Estimates from a network trained on simulations for real and hypothetical materials (not first-principles results):

With an ML model of the study of adsorption in HSE06 (starting from r²SCAN+rVV10's structures), we obtain for triclinic Ag4TeO5(100) [P-1] an adsorption energy E_ads of S at the HSE06 level of 0.33 eV.
With ML-DFT-r2SCAN, we obtain for orthorhombic BaY7Ge8Te24(031) [Imm2] a F adsorption energy (r2SCAN) of -1.20 eV.
With ML-RPBE, we obtain for monoclinic Na2Cr4O7(10-1) [P2_1/m] a RPBE adsorption energy of H of 0.22 eV.
Calculations on the (0001) surface of Cr2Cu [P-3m1] with ML-RPBE yield a RPBE adsorption energy of H of -0.23 eV.
Calculations on tetragonal Mo2Hf5(110) [I-4] with ML-DFT-r2SCAN yield a *OH adsorption energy ΔE from r2SCAN of -2.51 eV.
With an ML model of the study of adsorption in HSE06+D4 (starting from r²SCAN's structures), we obtain for triclinic InSn2As4Se8(111) [P-1] an adsorption energy ΔE_O calculated with HSE06+D4 of 1.05 eV.
With ML-RPBE, we obtain for the (11-20) surface of FeTaB4 [P6/mmm] a RPBE adsorption energy of H of -0.53 eV.
Calculations on orthorhombic TcGa2Sn(111) [Cmce] with ML-RPBE yield a RPBE adsorption energy of N of 0.04 eV.
With an ML model of the study of adsorption in HSE06+D4 (starting from r²SCAN's structures), we obtain for the (130) surface of Ir3Si2 [Cmcm] an adsorption energy E_ads of CO calculated using HSE06 with the D4 dispersion correction of -2.40 eV.
With ML-DFT-r2SCAN, we obtain for monoclinic Na3Cu6B6Sb2P15(111) [P2_1] a *NH3 adsorption energy ΔE from r2SCAN of -1.21 eV.
With an ML model of the study of adsorption in HSE06+D4 (starting from r²SCAN's structures), we obtain for the (10-10) surface of Cu4Ta2O9 [P-3c1] an adsorption energy ΔE_H calculated with HSE06+D4 of -1.18 eV.
Calculations on tetragonal TaIr5Al2(112) [P4/mmm] with an ML model of the study of adsorption in HSE06+D4 (starting from r²SCAN+rVV10's structures) yield an adsorption energy ΔE_S calculated with HSE06+D4 of -2.62 eV.
With an ML model of the study of adsorption in HSE06 (starting from r²SCAN's structures), we obtain for the (0001) surface of Ta3SnFe8 [R3m] an E_ads of H2O (HSE06) of -0.74 eV.
With ML-RPBE, we obtain for orthorhombic V3Co4(001) [Cmme] a RPBE adsorption energy of H of -0.63 eV.
Calculations on the (10-2) surface of AgAuSe4 [P21/m] with ML-RPBE yield a RPBE adsorption energy of H of 0.26 eV.
Calculations on tetragonal YSc12Cu6O14Se6(103) [P4mm] with ML-RPBE yield a RPBE adsorption energy of O of -1.02 eV.